Estimated by a model fitted to DFT

## WSe2 in P63/mmc, migration of interstitial Hf, bulk 2H, charge +4
ML-estimated r2SCAN results
migration enthalpy: 1.66 eV

## monoclinic ZrO2 in P21/c, Cl_i defect immediately neighbouring a single La atom replacing Zr
ML-estimated HSE06 results
binding energy evaluated at the conduction band's bottom: 0.42 eV

## zinc-blende SiGe in F-43m, substitutional Al on the Si site immediately neighbouring the Co_i defect, an ordered alloy
ML-estimated HSE06 results
E_B (neutral): 1.48 eV

## anatase TiO2, C on O's site next to interstitial Li
ML-estimated HSE06 results
remark: shallow levels aren't counted
E_C − ε(+5/+2): 0.61 eV